Estimates, from a fitted model

# ML-estimated thermal conductivity k [W/(m K)]; ML-estimated polycrystalline bulk modulus [GPa]
LaTl9Te6: 0.45 29.4
ClF7Mg2Sr2: 2.1 70
NaNdO6Ti2: 2.0 158
MoO6Te: 8 69
OPrSbTe2: 1.1 47.3
cubic RhSbTi (No. 216): 14 139
Li2O6SeTi: 2.8 87
BiCdRb: 1.2 20.4
Cl4Mo: 3.1 17.3
SbSnTe3: 0.51 34.8
BiCl2CuSe: 0.8 41.2
CuCr1.64Si0.36S4: 1.7 93
Si0.26B3.74C: 47 203
Mg2Ge0.68Si0.32: 3.9 54
GaKP2: 2.9 35.8
TbInNi: 13 87